Neural-network predictions for possibly hypothetical materials

Crystal; Method; Spacing [Å]
β-YF3-type YF3(001)/Cu(001) interface; ML-r2SCAN+rVV10; 2.06
O-terminated delafossite-type PdCoO2(0001)/Cu(111) interface; ML-r2SCAN+rVV10; 1.91